This document contains no calculations or measurements, only machine-learned estimates of what each named method would give. Some random noise has been added.

Method: surrogate hybrid DFT (HSE06); property: association energy (positive = bound) for neutral defects; structure: the P–S complex (P_O–S_i) in cubic Y2O3 (Ia-3); value: 2.20 eV.
We report the surrogate hybrid DFT (HSE06) neutral-state binding energy for a defect pair in 1L-MoS$_2$ with the titanium-on-Mo substitution next to one aluminum atom in place of a host Mo atom as about 0.85 eV.
Surrogate hybrid DFT (HSE06) puts the complex binding energy (neutral pair from neutral constituents, positive if bound) for Sr on Si's site next to interstitial Fe in zinc-blende SiGe (F-43m, an ordered alloy) at about 1.9 eV.
Entry for substitutional phosphorus on the Si site sitting between the La film and the Si(111) surface (remark: an idealized interface): surrogate DFT (r2SCAN) best-site segregation energy (interface minus semiconductor interior) = about -0.9 eV.
Density functional theory with surrogate hybrid DFT (HSE06) puts the association energy (positive means attraction) for neutral pair from neutral constituents for Li on Ge's site next to interstitial Cr in zinc-blende SiGe (F-43m, an ordered alloy) at 2.17 eV.
Going by surrogate hybrid DFT (HSE06), the binding energy (positive if they attract) (between neutral defects) for a Fe interstitial defect next to a Na interstitial defect in zinc-blende Si₀.₅Ge₀.₅ (#216, chemically ordered alloy) should be 0.7 eV.
For reference, the surrogate DFT (r2SCAN) segregation energy (final minus initial energy as the dopant leaves the semiconductor interior for the best interface site) for the Cr_i defect at the junction of Pd and Si(110) (remark: an idealized interface) is about -1.7 eV.
For a Nb interstitial defect complexed with Sn on a lattice site in diamond-cubic germanium, surrogate hybrid DFT (HSE06) gives the binding energy (positive if they attract) (between neutral defects) as about 0.4 eV.
For an overlayer of TiAl(101) on HfO$_2$(110) (polar orthorhombic hafnia structure) with 8.2e14 carbon atoms per square centimetre at the buried interface (remark: this method failed a lab check: a work of adhesion's change between two substrates), the interfacial work of separation expected from surrogate r²SCAN+rVV10 is 1.92 J/m2.
When substitutional Co paired with W at an interstitial site (Co_Ge–W_i) in α-Ge is treated with surrogate hybrid DFT (HSE06), the E_bind for neutral pair from neutral constituents (positive means attraction) is 2.41 eV.
Turning to interstitial S next to interstitial vanadium in wurtzite AlN (P63mc), the surrogate hybrid DFT (HSE06) E_bind (neutral defects, energy cost of separating the pair) amounts to 3.9 eV.
Surrogate DFT (r2SCAN) predicts the segregation energy (dopant energy at the best interface site minus that inside the semiconductor) for germanium substituting for Si at the interface of CuAl$_2$ (relaxed from COD 9012196) on Si(001) (remark: an idealized interface) to be -0.49 eV.
Using surrogate r²SCAN+rVV10, we find that the relaxed work of adhesion for the Cu(001)-on-CaF$_2$(111) (fluorite type) interface carrying titanium at 0.58 monolayer coverage (remark: this method failed a lab check: a work of adhesion's change between two substrates) is 1.3 J/m2.
The segregation energy per atom (most stable interface position minus a position inside the semiconductor) for tellurium occupying one Si site sitting between the VIr (relaxed from COD 2310206) film and the Si(001) surface (remark: an idealized interface), according to surrogate DFT (r2SCAN), is -1.3 eV.
The predicted film-substrate work of separation (including relaxation, with the impurity remaining on the surface where it is more stable) for Ni(111) on WO$_3$(010) (monoclinic tungsten trioxide type) with chlorine at 0.38 monolayer coverage trapped beneath the film (remark: this method failed a lab check: a work of adhesion's change between two substrates), using surrogate r²SCAN+rVV10, is 0.4 J/m2.
This section concerns a complex of a sulfur interstitial defect and a vanadium interstitial defect in tetragonal OSn, whose association energy (isolated defects minus complex) for neutral pair from neutral constituents in surrogate hybrid DFT (HSE06) is -0.3 eV.
Using surrogate hybrid DFT (HSE06), we find that the interstitial trapping energy for oxygen at an interstitial site bound to a vacant site bordered by two B in substitutional positions in Si (remark: all defects neutral) is 2.57 eV.
Turning to sulfur at an interstitial site sitting between the Y$_2$C (relaxed from COD 1531888) film and the Si(001) surface (remark: an idealized interface), the surrogate DFT (r2SCAN) segregation energy (minimum dopant energy over interface sites minus its energy within the semiconductor) amounts to about -3.3 eV.
